Values estimated by a neural network for materials that may not exist (not simulated directly).

ML-r2SCAN+D3 run on amorphous Ga13Si11S42Se34 (remark: a learned potential made the glass) finished: predicted gap without tail states = 1.71 eV
ML-r2SCAN+rVV10 run on MgBa2S3 in Cmc21, #36, (0 1 0) surface plane, from the bulk band edges finished: ionization energy = 4.55 eV
ML-DFT-r2SCAN run on HgO_x-inserted amorphous SiO2/HfO2 at a cation dose of 3.6×10¹⁴ cm⁻² (remark: a learned potential made the glass; this method failed a lab check; the HfO2 is largely crystalline) finished: threshold shift = -0.661 V
ML-DFT-r2SCAN run on ordered Ga0.75Al0.25N in Pm, #6, at T = 300 K finished: isotopically pure lattice thermal conductivity = 159 W/(m K)
ML-DFT-r2SCAN run on Ba2Sr4Al2Rh2O13 in P63mc, #186 finished: formation energy = -2.65 eV/atom
ML-DFT-r2SCAN run on Sm3NiAlO7 in P63, #173, (10-10) surface plane finished: surface energy = 1.33 J/m2
ML-DFT-r2SCAN run on Cs9GaTi3Se12 in P21 finished: predicted band gap = 2.08 eV
ML-HSE06 + spin-orbit coupling run on interface of In0.9375Al0.0625As with In0.6875Al0.3125As, pseudomorphic on InP(110) (remark: this method failed a lab check) finished: electron barrier from the first layer into the second = 0.31 eV
ML-HSE06 + spin-orbit coupling run on interface of In0.3125Ga0.6875As with Al0.4375Ga0.5625As, pseudomorphic on GaAs(110) (remark: this method failed a lab check) finished: electron barrier from the first layer into the second = 0.60 eV
ML-DFT-r2SCAN run on Pr3SmTi6Br4O16 in Pbcn, #60 finished: mean electron effective mass = 4.7 m_e
ML-r2SCAN+rVV10 with HSE06 band edges run on Mo(110)/1L phosphorene (remark: this method failed a lab check) finished: electron barrier = 0.61 eV
ML-r2SCAN+rVV10 run on body-centered cubic Li(100) grown on rhombohedral CsICl2(0001), coincidence cell 4 (remark: this method failed a lab check) finished: work of separation = 2.14 J/m²
ML-DFT-HSE06 run on silver tetrachloroaluminate in P21/c, #14 finished: electronic permittivity = 2.75
ML-DFT-r2SCAN run on SrCa2AlO4F in I4/mcm, #140 finished: electronic permittivity by r2SCAN = 3.19
ML-r2SCAN+rVV10 run on tetragonal MgF2(101) grown on hexagonal LaGa2(0001) (remark: this method failed a lab check) finished: work of separation = 1.14 J/m²
ML-r2SCAN+U run on CsKFe2Si2O8 in P21 (remark: without LO-TO splitting) finished: highest zone-center phonon frequency = 1063 cm-1
ML-DFT-r2SCAN run on BaNi2P4 in P6222, #180 finished: predicted band gap = 0.00 eV
ML-r2SCAN+rVV10 with HSE06 band edges run on cubic AgCl(100) on orthorhombic Y3TaO7(010) finished: valence offset (film less substrate) = 0.38 eV
ML-r2SCAN+rVV10 run on amorphous Na73Hf27 oxynitride with 58% N (remark: a learned potential made the glass) finished: formation energy = -1.53 eV/atom
ML-DFT-r2SCAN run on amorphous Co80Hf15Fe5 (remark: a learned potential made the glass) finished: density = 10.31 g/cm³
ML-DFT-HSE06 run on Sr2Sm2O5 in Pnma (remark: 4f levels left out) finished: predicted band gap = 4.50 eV
ML-r2SCAN+rVV10 with HSE06 band edges run on Fm-3m TaN(100) on Pnma Sb2Se3(100) (remark: this method failed a lab check) finished: electron barrier = 0.27 eV
ML-r2SCAN+rVV10 run on Cr(110)/molybdenum disilicide-type MoSi2(001) interface (remark: this method failed a lab check) finished: work of separation = 4.22 J/m²
ML-DFT-r2SCAN run on YScN2 in Fd-3m, #227 finished: electronic permittivity by r2SCAN = 9.9